Machine-learning estimates, not calculations

P-3m1 Ta2C(10-10) on I41/a ZrGeO4(001); ML-predicted r2SCAN+rVV10 (remark: this method failed a lab check: work of separation); work of separation: 2.85 J/m²
I4/mmm Pa(101) on Fm-3m Co2FeAl(111); ML-predicted r2SCAN+rVV10; work of separation: 5.8 J/m²
I4/mmm CaO2(001) on I4/mcm Ba3SiO5(001); ML-predicted r2SCAN+rVV10; work of separation: 0.69 J/m²
orthorhombic Nb3B4(001) grown on tetragonal AlGaAs2(112) [zincblende (110)]; ML-predicted r2SCAN+rVV10 (remark: this method failed a lab check: work of separation); work of separation: 2.72 J/m²
cubic BaNbO3(110) grown on cubic Ni3Ge(110); ML-predicted r2SCAN+rVV10; work of separation: 1.9 J/m²
cubic LaMg(110) grown on cubic AuZn(110); ML-predicted r2SCAN+rVV10; work of separation: 2.51 J/m²
cubic Co(100) grown on rhombohedral Sr2NI(10-14); ML-predicted r2SCAN+rVV10 (remark: this method failed a lab check: work of separation); work of separation: 0.81 J/m²
cubic HfN(100) grown on tetragonal Ta2B(001); ML-predicted r2SCAN+rVV10; work of separation: 2.93 J/m²
cubic AlAs(110) grown on cubic KMgF3(100); ML-predicted r2SCAN+rVV10; work of separation: 0.51 J/m²
tetragonal Sn(101) grown on tetragonal Ba4As2O(001); ML-predicted r2SCAN+rVV10 (remark: this method failed a lab check: work of separation); work of separation: 1.05 J/m²
cubic Au(111) grown on orthorhombic CaNb2O4(010); ML-predicted r2SCAN+rVV10 (remark: this method failed a lab check: work of separation); work of separation: 1.53 J/m²
cubic Ta(100) grown on orthorhombic ZnAs(100); ML-predicted r2SCAN+rVV10 (remark: this method failed a lab check: work of separation); work of separation: 3.32 J/m²
cubic LaZn(110) grown on cubic Nb3Ge(110); ML-predicted r2SCAN+rVV10; work of separation: 3.08 J/m²
CuAu(101) bonded to Ta-terminated TaB2(0001); ML-predicted r2SCAN+rVV10 (remark: this method has passed no lab check, and failed one on pairs that react); work of separation: 3.99 J/m²
hexagonal NbB2(11-20) grown on cubic Ag(110); ML-predicted r2SCAN+rVV10; work of separation: 2.37 J/m²
Sb(0001) bonded to IrO2(110); ML-predicted r2SCAN+rVV10 (remark: this method has passed no lab check, and failed one on pairs that react); work of separation: 1.23 J/m²
Pm-3m NiAl(111) on Fm-3m Co2MnSi(111); ML-predicted r2SCAN+rVV10; work of separation: 5.59 J/m²
cubic Al(111) grown on cubic HoRh(111); ML-predicted r2SCAN+rVV10; work of separation: 3.6 J/m²
P63/mmc Co(10-10) on Pm-3m LuMg(111); ML-predicted r2SCAN+rVV10; work of separation: 3.36 J/m²
hexagonal Ti(10-11) grown on tetragonal In(101); ML-predicted r2SCAN+rVV10; work of separation: 2.84 J/m²
orthorhombic Ta5B6(111) grown on tetragonal LaOF(001); ML-predicted r2SCAN+rVV10 (remark: this method failed a lab check: work of separation); work of separation: 1.46 J/m²
Fm-3m ThSe(100) on P6/mmm YCu5(0001); ML-predicted r2SCAN+rVV10; work of separation: 1.85 J/m²
monoclinic Ga2O3(100) grown on cubic TiCoSb(100); ML-predicted r2SCAN+rVV10; work of separation: 0.97 J/m²
tetragonal AgTaF6(001) grown on tetragonal BaS3(001); ML-predicted r2SCAN+rVV10; work of separation: 0.41 J/m²